# ML estimates for known or invented materials

Calculations on a cubic LaRu2(110) contact to tetragonal BiOF(001) with ML-r2SCAN+rVV10 with HSE06 band edges (remark: this method failed a lab check) yield a hole barrier of 3.6 eV.